Approximate values from a learned model for materials that may not exist (not simulated directly).

Sulfur substituting for oxygen in triclinic Nb₂MoO₈ in P1, no. 1 (at the allowed chemical potentials that minimize its formation energy) was studied in ML-r2SCAN with HSE06 band edges (remark: further charges may be stable), where its formation energy ΔEf with the Fermi level at the center of the bandgap equals 1.43 eV. Mg vacancy in Rb2Mg3Te4 in Pm (in the growth that favours it most) was studied in ML-r2SCAN+rVV10 with HSE06 band edges (remark: further charges may be stable), where its formation energy ΔEf with the Fermi level at the center of the bandgap equals 0.65 eV. Interstitial hydrogen in tetragonal AlF₃ in P4/nmm, no. 129 (at the allowed chemical potentials that minimize its formation energy) was studied in ML-r2SCAN with HSE06 band edges (remark: further charges may be stable), where its formation energy ΔEf with the Fermi level at the center of the bandgap equals 1.87 eV. Sodium substituting for zinc in orthorhombic ZnGa₂O₄ in Imma, no. 74 (at the allowed chemical potentials that minimize its formation energy) was studied in ML-r2SCAN with HSE06 band edges (remark: further charges may be stable), where its formation energy ΔEf with the Fermi level at the center of the bandgap equals 1.68 eV. Arsenic substituting for tin in cubic Sn₃P₄ in P-43m, no. 215 (at the allowed chemical potentials that minimize its formation energy) was studied in ML-r2SCAN with HSE06 band edges (remark: further charges may be stable), where its formation energy ΔEf with the Fermi level at the center of the bandgap equals 0.92 eV. Within ML-r2SCAN with HSE06 band edges, a vacancy on the oxygen sublattice in monoclinic HfZn₁₄Ga₁₆O₄₀ in P2₁/m, no. 11 (at the allowed chemical potentials that minimize its formation energy) (remark: further charges may be stable) is found to have a formation energy ΔEf with the Fermi level at the center of the bandgap of 0.01 eV. Zirconium substituting for tungsten in orthorhombic WOsSe₄ in Cmm2, no. 35 (at the allowed chemical potentials that minimize its formation energy) was studied in ML-r2SCAN+rVV10 with HSE06 band edges (remark: further charges may be stable), where its formation energy ΔEf with the Fermi level at the center of the bandgap equals 1.08 eV. Chromium substituting for indium in trigonal CdIn₄As₂S₃ in P3₁21, no. 152 was studied in an ML model of the study of a defect (r2SCAN+rVV10, against HSE06's band edges) (remark: further charges may be stable), where its mid-gap defect formation energy in the most favourable chemical-potential limit equals 1.49 eV. Nitrogen substituting for tellurium in tetragonal Ba₄Bi₂Te in I4mm, no. 107 (at the allowed chemical potentials that minimize its formation energy) was studied in ML-r2SCAN+rVV10 with HSE06 band edges (remark: further charges may be stable), where its formation energy ΔEf with the Fermi level at the center of the bandgap equals 2.04 eV. Within ML-r2SCAN+rVV10 with HSE06 band edges, lithium substituting for scandium in rhombohedral NaSc₂AsS₂ in R3m, no. 160 (at the allowed chemical potentials that minimize its formation energy) (remark: further charges may be stable) is found to have a formation energy ΔEf with the Fermi level at the center of the bandgap of 0.76 eV. Within ML-r2SCAN with HSE06 band edges, a vacancy on the nickel sublattice in orthorhombic NiInO₃ in Pna2₁, no. 33 (at the allowed chemical potentials that minimize its formation energy) (remark: further charges may be stable) is found to have a formation energy ΔEf with the Fermi level at the center of the bandgap of 3.07 eV. Within ML-r2SCAN+rVV10 with HSE06 band edges, arsenic substituting for antimony in rhombohedral CdGa₄Sb₄Se in R3m, no. 160 (at the allowed chemical potentials that minimize its formation energy) (remark: further charges may be stable) is found to have a formation energy ΔEf with the Fermi level at the center of the bandgap of 0.03 eV.